Calculated results with some random noise added

According to approximate HSE06, Nb substituting for Hf immediately neighbouring C substituting for O in monoclinic HfO2 (remark: C_O–Nb_Hf(+5) may not be converged) has a +5/+4 level, VBM-referenced of 1.77 eV.
According to approximate HSE06, Ti at a site normally held by Zr and N substituting for O side by side in monoclinic ZrO2 (remark: N_O–Ti_Zr(+7) may not be converged; the host may rearrange around Ti_Zr(+2)) has a binding energy (positive if they attract) (N_O(+5) + Ti_Zr(+2) → N_O–Ti_Zr(+7)) of 1.33 eV.
According to approximate HSE06, C on O's site next to F on O's site in β-Ga2O3 (remark: C_O–F_O(+5) may not be converged; the host may rearrange around C_O–F_O(+3)) has a location of ε(+5/+3) above the valence band edge of 1.8 eV.
According to approximate HSE06, In on Ga's site next to Mg on Ga's site in wurtzite GaN (space group P63mc) (remark: a level of In_Ga–Mg_Ga(0) may be missing) has a neutral binding energy of -0.37 eV.
According to approximate HSE06, La substituting for Zr in the first coordination shell of a vacancy left by a missing O atom in HfZrO4 (space group Pc) (an ordered alloy) has a +1/0 level, VBM-referenced of 4.07 eV.
According to approximate HSE06, a S atom occupying a N site paired with the B vacancy in zinc-blende BN (remark: S_N–v_B(0) has rearranged away from the named sites) has a pair binding energy at total charge 0 of 3.71 eV.
At the approximate HSE06 level, O on the N site beside Ga substituting for Al in wurtzite AlN shows a binding energy evaluated at mid-gap of -0.09 eV.